At 300 K, Sr11Cd6P12 has an ML-estimated lattice contribution to the thermal conductivity of 3.29 W/(m K).